Estimated by a model fitted to DFT

ML-estimated HSE06 hybrid DFT predicts that the Te_As–O_i center in gallium arsenide has a binding energy (energy cost of separating the pair) for Fermi energy at the valence band edge of 0.05 eV.

ML-HSE06 hybrid DFT predicts that the As_O–Cu_i center in α-quartz silica [P3221, no. 154] has a binding energy (energy cost of separating the pair) for neutral pair from neutral constituents of 4.62 eV.

estimated HSE06 hybrid DFT gives the Mo_Sr–V_O center in antiferrodistortive strontium titanate a binding energy (energy cost of separating the pair) for (Mo_Sr-V_O)^+ formed from Mo_Sr^- + V_O^2+ of 0.27 eV.

ML-HSE06 hybrid DFT predicts that the Sb_Ge–Na_i center in rutile germanium dioxide has a binding energy (energy cost of separating the pair) for Fermi energy at the valence band edge of -0.36 eV.

ML-estimated HSE06 hybrid DFT predicts that the Hf_Al–Ni_i center in α-alumina [R-3c, no. 167] has a binding energy (energy cost of separating the pair) for (Hf_Al-Ni_i)^+ formed from Hf_Al^+ + Ni_i^0 of 0.62 eV.

ML-HSE06 hybrid DFT predicts that the B_Ga–N_O center in beta-gallium oxide has a binding energy (energy cost of separating the pair) for (B_Ga-N_O)^4+ formed from B_Ga^0 + N_O^4+ of 1.21 eV.

ML-estimated HSE06 hybrid DFT predicts that the Fe_Zr–Y_Hf center in HZO [Pc, no. 7] (alloy with ordered site occupancy) has a binding energy (energy cost of separating the pair) for (Fe_Zr-Y_Hf)^4- formed from Fe_Zr^3- + Y_Hf^- of -0.32 eV.

ML-HSE06 hybrid DFT gives the Ag_Si–Ge_Si center in silicon a binding energy (energy cost of separating the pair) for (Ag_Si-Ge_Si)^0 formed from Ag_Si^0 + Ge_Si^0 of 0.11 eV.

ML-predicted HSE06 hybrid DFT predicts that the Ag_Ga–Y_Ga center in gallium nitride has a binding energy (energy cost of separating the pair) for neutral pair from neutral constituents of 0.11 eV.

ML-predicted HSE06 hybrid DFT predicts that Ti on Si's site next to Zn on C's site in 4H-SiC [P63mc] has a binding energy (energy cost of separating the pair) for (Ti_Si-Zn_C)^- formed from Ti_Si^0 + Zn_C^- of 0.82 eV.

surrogate HSE06 hybrid DFT predicts that Ge on Cd's site next to P on Cd's site in zinc-blende CdTe [F-43m] has a binding energy (energy cost of separating the pair) for Fermi energy at the conduction band edge of 0.31 eV.

surrogate HSE06 hybrid DFT predicts that the I_Ge–Sn_Ge center in germanium has a binding energy (energy cost of separating the pair) for (I_Ge-Sn_Ge)^3+ formed from I_Ge^3+ + Sn_Ge^0 of 0.12 eV.

ML-estimated HSE06 hybrid DFT predicts that the V_In–Co_i center in bixbyite indium oxide [Ia-3, no. 206] has a binding energy (energy cost of separating the pair) for (V_In-Co_i)^- formed from V_In^3- + Co_i^2+ of 4.11 eV.

surrogate HSE06 hybrid DFT predicts that the K_W–O_Se center in 2H-tungsten diselenide has a binding energy (energy cost of separating the pair) for Fermi energy at the valence band edge of 1.35 eV.

ML-estimated HSE06 hybrid DFT predicts that the Cl_O–Zn_Hf center in zircon-type hafnium silicate has a binding energy (energy cost of separating the pair) for neutral pair from neutral constituents of 7.27 eV.

ML-HSE06 hybrid DFT gives the N_As–Re_Al center in aluminum arsenide a binding energy (energy cost of separating the pair) for Fermi energy at mid-gap of 0.43 eV.

estimated HSE06 hybrid DFT predicts that the Ca_Al–Ta_Al center in aluminum nitride has a binding energy (energy cost of separating the pair) for (Ca_Al-Ta_Al)^+ formed from Ca_Al^- + Ta_Al^2+ of 1.21 eV.

ML-predicted HSE06 hybrid DFT predicts that C on N's site next to Sr on B's site in h-BN [P63/mmc] has a binding energy (energy cost of separating the pair) for (C_N-Sr_B)^+ formed from C_N^0 + Sr_B^+ of 1.59 eV.

ML-predicted HSE06 hybrid DFT predicts that the Ag_Zr–Ga_Zr center in baddeleyite (zirconia) has a binding energy (energy cost of separating the pair) for Fermi energy at the conduction band edge of -0.17 eV.

surrogate HSE06 hybrid DFT gives Li on Hf's site next to interstitial Cu in monoclinic HfO2 [P21/c] a binding energy (energy cost of separating the pair) for (Li_Hf-Cu_i)^4- formed from Li_Hf^3- + Cu_i^- of 0.27 eV.

ML-predicted HSE06 hybrid DFT gives the P_F–Cu_i center in calcium fluoride [Fm-3m, no. 225] a binding energy (energy cost of separating the pair) for (P_F-Cu_i)^2+ formed from P_F^+ + Cu_i^+ of 0.82 eV.

surrogate HSE06 hybrid DFT gives the Al_Si–I_N center in beta-silicon nitride [P63/m, no. 176] a binding energy (energy cost of separating the pair) for Fermi energy at the conduction band edge of -0.41 eV.

ML-HSE06 hybrid DFT gives the Ge_Al–P_Al center in rhombohedral lanthanum aluminate [R-3c, no. 167] a binding energy (energy cost of separating the pair) for (Ge_Al-P_Al)^3+ formed from Ge_Al^+ + P_Al^2+ of -0.18 eV.

surrogate HSE06 hybrid DFT gives the C_As–Cl_As center in cubic boron arsenide [F-43m, no. 216] a binding energy (energy cost of separating the pair) for (C_As-Cl_As)^- formed from C_As^- + Cl_As^0 of 0.44 eV.